At the ML-r²SCAN+rVV10 with HSE06 band edges level, F on Se's site in GeSe2 (P21/c) (remark: further charges may be stable) shows a (-/0) defect level above the top of the valence band of 1.3 eV.
According to ML-HSE, Ba on Sn's site in BaSnO3 (I4/mcm) (remark: further charges may be stable) has a (-/0) defect level above the top of the valence band of 0.7 eV.